Estimated by a model fitted to DFT

Task: estimate the ML-r2SCAN+rVV10 result for copper(001) deposited on silica(0001) (quartz type) (remark: this method failed a lab check: a work of adhesion's change between two substrates).
Answer: work of separation 0.37 J/m²

Task: estimate the ML-r2SCAN+rVV10 result for Pbcn FeAl3Si2(100) on I4/m Ti5Te4(110).
Answer: work of separation 0.93 J/m²